Y₃ScIr₂ (Ibam), Sc–Y antisite pair, charge: 0 | ML-r2SCAN+rVV10 | swap energy ΔE_swap for two nearby atoms: 0.1 eV
Cs₂CaO₂ (R3̄m) | ML-r2SCAN+rVV10 | hole effective mass: 3.2 m₀